Compound; Space group; Method; Debye temperature (ΘD) [K]
CrCu2NiAs4; P2/m, #10; ML-r2SCAN; 324
GdCrSiO5; P-1, #2; ML-r2SCAN+U; 549
SrV3S6; P63/mcm; ML-r2SCAN; 360
RbGaTe2; P2_1/c, #14; ML-r2SCAN+rVV10; 125
In2YCu2; P4/mbm; ML-r2SCAN; 285
Y5Ag9Ge2Pd2Rh2; C2/m, #12; ML-r2SCAN; 254
Y2Cl2(Cl2); Amm2, #38; ML-r2SCAN; 257
Sr2SiRuO6; Fm-3m, #225; ML-r2SCAN; 662